Rough figures, taken from calculations and perturbed at random

Within approximate r²SCAN, F hopping between interstitial positions in corundum Al2O3 (q = +1) (remark: At the highest saddle the closed shell isn't the lowest electronic state) is found to have a migration barrier (within the (0 0 1) plane) of 1.55 eV.